# ML estimates for real and hypothetical materials (not calculations)

With ML-r2SCAN+rVV10 with HSE06 band edges, we obtain for Ca(001) on BeO(11−20) (wurtzite structure) an electron Schottky barrier of 3.5 eV.

Calculations on a Nb(110) coating on scheelite-structured CaWO4(001) with ML-r2SCAN+rVV10 with HSE06 band edges yield an electron Schottky barrier of 1.1 eV.

With ML-r2SCAN+rVV10 with HSE06 band edges, we obtain for an Ir(001) coating on In2O3(01−12) (corundum type) an electron Schottky barrier of 0.0 eV.

With ML-r2SCAN+rVV10 with HSE06 band edges, we obtain for Pt(001) on MgCO3(10−14) (calcite structure) an electron Schottky barrier of 3.6 eV.

With ML-r2SCAN+rVV10 with HSE06 band edges, we obtain for a CuPd(110) coating on thortveitite-structured Sc2Si2O7(110) an electron Schottky barrier of 2.3 eV.

With ML-r2SCAN+rVV10 with HSE06 band edges, we obtain for a Ba(110) coating on andalusite-structured Al2SiO5(001) an electron Schottky barrier of 1.9 eV.

Calculations on Mg(0001) on K-ended KMgF3(001) (cubic perovskite structure) with ML-r2SCAN+rVV10 with HSE06 band edges yield an electron Schottky barrier of 3.7 eV.

Calculations on Cr(110) on Ga2O3(010) (β-gallia structure) with ML-r2SCAN+rVV10 with HSE06 band edges yield an electron Schottky barrier of 0.5 eV.